Estimated by a model fitted to DFT

When the nearest-neighbour pair of one S atom in place of a host O atom and a single Cu interstitial in α-Al2O3 is calculated with surrogate HSE06 (remark: shallow levels aren't counted), the thermodynamic charge transition level (+1/-1) from the valence band is 7.1 eV.

When Ba on Ga's site next to Hf on Ga's site in InGaZnO4 [P2/m] (an ordered alloy) is calculated with ML-estimated HSE06 (remark: shallow levels aren't counted), the transition level below conduction band (+2/+1) is 2.49 eV.

When the first-neighbour pair formed by a vacant Hf site and a single P atom replacing Hf in polar orthorhombic HfO2 [Pca21] is calculated with surrogate HSE06 (remark: shallow levels aren't counted), the 0/-1 charge-state transition energy above the VBM is 1.68 eV.

When the +3 state of interstitially diffusing P in 3C-SiC is calculated with surrogate r2SCAN, the energy barrier for diffusion (excluding formation) is 2.43 eV.

When a P atom occupying a Ga site paired with Te in place of one O atom in β-Ga2O3 is calculated with surrogate HSE06, the complex binding energy with E_F at mid-gap is 0.28 eV.

When Cr migration by the interstitial mechanism in Si [Fd-3m] (diamond-cubic, charge +2) is calculated with ML-estimated r2SCAN, the migration barrier is 0.89 eV.

We ran ML-HSE06 on the Ag_Si substitutional defect paired with substitutional Ta on the Si site at nearest-neighbour distance in beta-Si3N4 (remark: shallow levels aren't counted) and found that its -2/-3 ionization level above the VBM is 5.34 eV.

When Mg on B's site next to Sn on B's site in BN [F-43m] is calculated with surrogate HSE06, the binding energy for all-neutral constituents is 5.38 eV.